Approximate values from a learned model for possibly hypothetical materials (not simulated directly)

When Sc₁₂MnSi₂NiPd₂ [P2₁/m] is calculated with ML-r²SCAN, the longitudinal acoustic velocity is 5.42 km/s.